Formula; Symmetry; Functional; m_h* [m_0]
monoclinic NiSO4·K2O; #15; ML-r2SCAN+U; 12.3
FeGeTeO6; C2; ML-r2SCAN+U; 22.0
triclinic Li4P4Sr2Zr; #2; ML-r2SCAN+rVV10; 0.88
monoclinic Ba2O12P3V; #15; ML-r²SCAN; 5.3